Machine-learning estimates, not calculations

Compound; Functional; Remark; Work of separation [J/m²]
hexagonal Nb₂AlC(101̄0) covered by tetragonal FePt(101); surrogate r2SCAN+rVV10; -; 2.46
cubic LaSn₃(100) covered by cubic FeNi₃(100); surrogate r2SCAN+rVV10; -; 3.33
trigonal Li₂CeP₂(101̄1) covered by trigonal HfS₂(0001); surrogate r2SCAN+rVV10; -; 0.37
trigonal La₂O₃(011̄1) covered by hexagonal Hf₅Al₃N(0001); surrogate r2SCAN+rVV10; this method failed a lab check: work of separation; 1.85
R-3m RbErO2(0001) on P212121 BaGeO3(001); surrogate r2SCAN+rVV10; -; 0.33
rhombohedral CuRhO₂(112̄0) covered by cubic PdCu₃(110); surrogate r2SCAN+rVV10; this method failed a lab check: work of separation; 2.17
P63/mmc WB2(0001) on 4H SiC(10-10); surrogate r2SCAN+rVV10; this method failed a lab check: work of separation; 4.43
cubic YB₁₂(110) covered by bcc W(110); surrogate r2SCAN+rVV10; -; 5.23
V(110) on an OsB₂(110) (ruthenium diboride structure) substrate; surrogate r2SCAN+rVV10; this method has passed no lab check, and failed one on pairs that react; 5.41
Tl(0001) on a MgB-ended MgB₂(101̄4) (aluminium diboride structure) substrate; surrogate r2SCAN+rVV10; this method has passed no lab check, and failed one on pairs that react; 1.3
Imma MgB7(011) on Pnnm FeP2(010); surrogate r2SCAN+rVV10; -; 2.47
B2 TiTc(110) covered by bcc V(100); surrogate r2SCAN+rVV10; -; 4.57
orthorhombic Ta₃S₂(010) covered by cubic YPt₃(100); surrogate r2SCAN+rVV10; -; 1.44
β-W(110) covered by cubic SrMg(110); surrogate r2SCAN+rVV10; -; 2.49
monoclinic LuNbO₄(221̄) covered by 1T'-MoTe₂(001); surrogate r2SCAN+rVV10; this method failed a lab check: work of separation; 0.42
trigonal Co₂AlSi₂(0001) covered by hexagonal Ta₂AlC(0001); surrogate r2SCAN+rVV10; -; 4.76
Ruddlesden-Popper Ba₂ZrS₄(001) covered by cubic GaP(110); surrogate r2SCAN+rVV10; -; 0.48
loellingite FeAs₂(101) covered by tetragonal Ni₃P(110); surrogate r2SCAN+rVV10; this method failed a lab check: work of separation; 2.18
rhombohedral RbHoSe₂(101̄4) covered by tetragonal Nb₂₁S₈(110); surrogate r2SCAN+rVV10; this method failed a lab check: work of separation; 1.41
monoclinic ZrTe₃(101̄) covered by rock-salt HoS(100); surrogate r2SCAN+rVV10; -; 1.07
tetragonal TiSb₂(101) covered by hexagonal ScB₂(112̄0); surrogate r2SCAN+rVV10; -; 2.25
K(110) on a VC(001) (rock salt structure) substrate; surrogate r2SCAN+rVV10; this method has passed no lab check, and failed one on pairs that react; 0.84
rhombohedral MoB₂(101̄1) covered by orthorhombic Ir₃Si₄(100); surrogate r2SCAN+rVV10; -; 3.94
cubic YbHg(111) covered by hexagonal Sc₅Si₃(0001); surrogate r2SCAN+rVV10; -; 2.1